Machine-learning estimates for real and hypothetical materials

[ML-r2SCAN with hybrid band edges] a-Sc0.7Ca0.3O1.35 in contact with GaN (remark: a learned potential made the glass; this method failed a lab check): conduction band offset (insulator minus the semiconductor) = 1.73 eV
[ML-r²SCAN] ordered HfGaCuSi0.125Ge0.875 (Pnma, orthorhombic): bulk modulus B = 133 GPa
[an ML model of a learned potential] arsenic-antimony-selenium glass (29 at.% As, 11 at.% Sb and 60 at.% Se): ρ = 4.50 g cm⁻³
[ML-r2SCAN on a learned potential's paths] BaGa12O19 (P63/mmc, hexagonal), migration of the oxygen vacancy, ion charge: -2, path: the easiest: activation energy for migration = 1.26 eV